Estimated by a model fitted to DFT

Within estimated DFT-HSE06, a lithium-on-silicon substitution complexed with a nitrogen-on-oxygen substitution in zircon-type ZrSiO4 is found to have an association energy (energy cost of separating the pair) for neutral defects of 3.24 eV.